Rough figures, taken from calculations and perturbed at random

compound; symmetry; system; functional; remark; result
InGaZnO4; P2/m; O interstitial, an ordered alloy; approximate HSE06; -; position of the +1/0 level above the VBM 0.87 eV
cubic diamond (C); -; S occupying one C site in the first coordination shell of the P_C substitutional defect; approximate HSE06; P_C–S_C(+3) may not be converged; +3/+2 thermodynamic level (from VBM) 1.41 eV
4H-SiC; -; nearest-neighbor pair of a vacancy on the C site and Ti substituting for Si; approximate HSE06; -; +1/0 thermodynamic level (from VBM) 1.87 eV
wurtzite AlN; P63mc; zinc in place of one aluminum atom beside a gallium atom occupying an aluminum site; approximate HSE06; -; location of ε(+1/0) above the valence band edge 0.13 eV
monoclinic ZrO2; -; substitutional tantalum on the zirconium sublattice next to a V_O vacancy; approximate HSE06; -; transition level above valence band (+1/0) 5.17 eV
ferroelectric orthorhombic HfO2; -; O interstitial next to the Ti-on-Hf substitution; approximate HSE06; -; ε(-2/-3) above the valence band maximum 3.58 eV
diamond cubic Si; -; one S atom in place of a host Si atom and Al on the Si sublattice on neighbouring sites; approximate HSE06; at or just beyond a band edge in HSE06; transition level above valence band (0/-1) 1.2 eV
wurtzite GaN; -; Li_Ga-Sn_Ga complex; approximate HSE06; -; +1/0 ionization level above the VBM 0.06 eV
β-Si3N4; -; nearest-neighbor pair of a missing Si atom and a C atom occupying a Si site; approximate HSE06; "the host may rearrange around C_Si–v_Si(-1); C_Si–v_Si can rearrange into a lower defect"; thermodynamic charge transition level (0/-1) from the valence band 1.98 eV
diamond-cubic Ge; Fd-3m; 1NN complex of P on the Ge sublattice with a single S atom replacing Ge; approximate HSE06; at or just beyond a band edge in HSE06; thermodynamic charge transition level (+1/-1) from the valence band 1.26 eV
α-Al2O3; -; O interstitial beside an O atom at an interstitial site; approximate HSE06; -; thermodynamic charge transition level (+1/0) from the valence band 1.78 eV
hexagonal BN; -; carbon atom occupying a boron site; approximate HSE06; -; location of ε(0/-1) above the valence band edge 5.12 eV
wurtzite ZnO; P63mc; Li on Zn's site next to Na on Zn's site; approximate HSE06; "a level of Li_Zn–Na_Zn(0) may be missing; at or just beyond a band edge in HSE06"; 0/-1 level, VBM-referenced -0.06 eV
orthorhombic Si2N2O; -; 1NN complex of P on the Si sublattice with the C_N substitutional defect; approximate HSE06; -; thermodynamic +1/0 level above the valence band 1.65 eV
rhombohedral LaAlO3; -; Sr_La-V_O complex; approximate HSE06; -; ε(0/-1) referenced to the valence band edge 4.49 eV
zinc-blende GaAs; -; Li interstitial beside Ga at an As site; approximate HSE06; -; ε(+1/0) − E_V 0.33 eV
cubic Sc2O3; Ia-3; O vacancy and a single H interstitial side by side; approximate HSE06; the atom fills the vacancy; transition level above valence band (0/-1) 5 eV
SiGe, ordered as zinc blende (the real alloy is random); -; complex of tin on the germanium site and a V_Si vacancy; approximate HSE06; -; (0/-1) level measured from the valence band maximum 0.27 eV